Surrogate-model predictions for possibly hypothetical materials (not first-principles results).

Calculations on ZnSe(001) contacted by Pt3Te4 with ML-r2SCAN yield an interfacial energy γ of 0.76 J m⁻².

With ML-r2SCAN, we obtain for CdTe(001) contacted by LuB2 an interfacial energy γ of 0.81 J m⁻².

With ML-r2SCAN, we obtain for BAs(110) contacted by ZrNi2Ga an interfacial energy γ of 0.70 J m⁻².

With ML-r2SCAN, we obtain for O-terminated diamond(001) contacted by V an interfacial energy γ of -5.25 J m⁻².

Calculations on AlGaSb2(001) contacted by YAg with ML-r2SCAN yield an interfacial energy γ of -0.82 J m⁻².

With ML-r2SCAN, we obtain for AlN(0001) contacted by Ti3Ga an interfacial energy γ of 1.03 J m⁻².

With ML-r2SCAN, we obtain for Ge(110) contacted by Nb6C5 an interfacial energy γ of 1.10 J m⁻².

With ML-r2SCAN, we obtain for AlGaSb2(110) contacted by WGe2 an interfacial energy γ of 1.15 J m⁻².

Calculations on Si(110) contacted by ReO3 with ML-r2SCAN yield an interfacial energy γ of -4.04 J m⁻².

Calculations on CdTe(110) contacted by FePt with ML-r2SCAN yield an interfacial energy γ of 1.46 J m⁻².

Calculations on ZrW2 on Ga2AsP(001) with ML-r2SCAN yield an interfacial energy γ of 0.08 J m⁻².

With ML-r2SCAN, we obtain for InAs(110) contacted by TaPt3 an interfacial energy γ of 0.97 J m⁻².

Calculations on diamond(001) contacted by V5Si3 with ML-r2SCAN yield an interfacial energy γ of 4.24 J m⁻².

With ML-r2SCAN, we obtain for NiAs on GaAs(001) an interfacial energy γ of 1.00 J m⁻².

Calculations on ScGe on H-terminated diamond(001) with ML-r2SCAN yield an interfacial energy γ of 1.39 J m⁻².

Calculations on CdTe(001) contacted by Au5Sn with ML-r2SCAN yield an interfacial energy γ of 0.32 J m⁻².

With ML-r2SCAN, we obtain for Cd2SeTe(001) contacted by MoN an interfacial energy γ of -2.26 J m⁻².

Calculations on AlGaSb2(001) contacted by HfSi2 with ML-r2SCAN yield an interfacial energy γ of 0.60 J m⁻².

With ML-r2SCAN, we obtain for c-BN(001) contacted by Nb5Si3 an interfacial energy γ of 4.26 J m⁻².

Calculations on NbB on diamond(111) with ML-r2SCAN yield an interfacial energy γ of 3.94 J m⁻².

Calculations on ScZn on GaP(110) with ML-r2SCAN yield an interfacial energy γ of -0.85 J m⁻².

Calculations on α-Ga2O3(0001) contacted by Ta2Si with ML-r2SCAN yield an interfacial energy γ of -1.01 J m⁻².

With ML-r2SCAN, we obtain for 6H-SiC(000-1) contacted by Mo2N an interfacial energy γ of 1.10 J m⁻².

Calculations on CdSe(0001) contacted by Y5Ge3 with ML-r2SCAN yield an interfacial energy γ of -1.67 J m⁻².

With ML-r2SCAN, we obtain for AlAs(001) contacted by Nb6C5 an interfacial energy γ of 1.36 J m⁻².

Calculations on InAs(001) contacted by ZrC with ML-r2SCAN yield an interfacial energy γ of 0.37 J m⁻².

With ML-r2SCAN, we obtain for GaN(10-10) contacted by Pt2Ga3 an interfacial energy γ of 1.29 J m⁻².

With ML-r2SCAN, we obtain for InGaAs2(001) contacted by WP2 an interfacial energy γ of 1.50 J m⁻².

With ML-r2SCAN, we obtain for TiH2 on Si(110), with segregated Y an interfacial energy γ of 0.38 J m⁻².

With ML-r2SCAN, we obtain for GaN(10-10) contacted by CoSn2 an interfacial energy γ of 1.40 J m⁻².

With ML-r2SCAN, we obtain for O-terminated diamond(111) contacted by PdSi an interfacial energy γ of -4.21 J m⁻².

With ML-r2SCAN, we obtain for MoN on BAs(001) an interfacial energy γ of -2.52 J m⁻².